# Output of a DFT surrogate for possibly hypothetical materials (not simulated directly)

Zn2Sr2As3 [C2/m], P substituting for As (P_As), under the most favorable growth conditions for the defect by ML-r2SCAN with HSE06 band edges (remark: further charges may be stable) → formation energy with Fermi level in mid gap 0.1 eV
Cu2Ce7O16 [Fddd] by ML-r2SCAN+U and HSE06 → static dielectric constant 27
Be3TeO6 [R-3], neutral O vacancy, O-rich by ML-r2SCAN+rVV10 → formation energy 3.5 eV
hexagonal Ti2GaC (0001)/orthorhombic Sb2Se3 (100) by ML-r2SCAN+rVV10 with HSE06 band edges (remark: this method failed a lab check) → electron barrier 0.6 eV